ML-HSE06 with spin–orbit coupling predicts that the In0.1875Al0.8125Sb–Al0.625Ga0.375As0.875Sb0.125 heterointerface, strained to GaAs (001) (remark: this method failed a lab check) has a hole barrier from the first layer into the second of 0.97 eV.
ML-HSE06 with spin–orbit coupling predicts that the In0.625Al0.0625Ga0.3125Sb–In0.75Al0.25As heterointerface, strained to GaSb (001) (remark: this method failed a lab check) has a hole barrier from the first layer into the second of 0.81 eV.
ML-HSE06 with spin–orbit coupling predicts that the InAs0.0625P0.9375–Si0.71875Ge0.28125 heterointerface, strained to GaAs (001) (remark: this method failed a lab check) has a hole barrier from the first layer into the second of -0.26 eV.
ML-HSE06 with spin–orbit coupling predicts that the germanium–Hg0.125Zn0.875Se heterointerface, strained to Zn0.875Cd0.125Se (001) (remark: this method failed a lab check) has a hole barrier from the first layer into the second of 1.27 eV.
ML-HSE06 with spin–orbit coupling predicts that AlAs0.9375Sb0.0625/Zn0.1875Mg0.8125S0.625Te0.375 on InP(001) (remark: this method failed a lab check) has a hole barrier from the first layer into the second of 0.71 eV.
ML-HSE06 with spin–orbit coupling predicts that Hg0.125Mg0.875S0.5625Te0.4375/AlAs0.8125Sb0.1875 on GaAs(001) (remark: this method failed a lab check) has a hole barrier from the first layer into the second of -0.59 eV.
ML-HSE06 with spin–orbit coupling gives the In0.25Ga0.75As0.5625P0.4375–aluminum arsenide heterointerface, strained to GaAs (001) (remark: this method failed a lab check) a hole barrier from the first layer into the second of 0.41 eV.
ML-HSE06 with spin–orbit coupling gives the InAs0.9375Sb0.0625–In0.0625Al0.4375Ga0.5As0.5Sb0.5 heterointerface, strained to InP (001) (remark: this method failed a lab check) a hole barrier from the first layer into the second of 0.03 eV.